At the ML-r²SCAN level, Ag2SiTe3 (space group Cmc21, no. 36) shows a static dielectric constant ε0 of 12.
At the ML-r2SCAN+U and HSE06 level, InU3O10 (space group P-1, no. 2) shows a static dielectric constant ε0 of 17.
According to ML-r²SCAN, NiVO3 (space group P-1, no. 2) has a static dielectric constant ε0 of 19.
According to ML-r²SCAN, BaGeO2(OH)2 (space group Cc, no. 9) has a static dielectric constant ε0 of 9.
According to ML-r²SCAN, Cs3NaPb4 (space group P21/m, no. 11) has a static dielectric constant ε0 of 14.
According to ML-r²SCAN, C5H12N8O8 (space group I-4) has a static dielectric constant ε0 of 4.8.
At the ML-r2SCAN+U, with HSE06's ε∞ level, Pb3PO6 (space group R3, no. 146) shows a static dielectric constant ε0 of 22.
According to ML-r²SCAN, Ta2NbGaO9 (space group C2/m, no. 12) has a static dielectric constant ε0 of 31.
At the ML-r2SCAN+U and HSE06 level, Nb2SnCrO6 (space group R-3, no. 148) shows a static dielectric constant ε0 of 29.
According to ML-r²SCAN, Ga9RuN3O11 (space group Cm, no. 8) has a static dielectric constant ε0 of 11.
According to ML-r²SCAN, SbAlO3 (space group R3m, no. 160) has a static dielectric constant ε0 of 13.
According to ML-r2SCAN and HSE06, RbO3 (space group P21/c) has a static dielectric constant ε0 of 5.2.
At the ML-r²SCAN level, BaCa2Nb2O8 (space group P-1, no. 2) shows a static dielectric constant ε0 of 12.
At the ML-r²SCAN level, MgGe2F6 (space group P21/c, no. 14) shows a static dielectric constant ε0 of 5.4.
According to ML-r2SCAN+U and HSE06, Sr10Cr3Fe5Sb2O27 (space group P-6m2) has a static dielectric constant ε0 of 20.
According to ML-PBEsol+U, Ba4AgF10 (space group R-3m, no. 166) has a static dielectric constant ε0 of 10.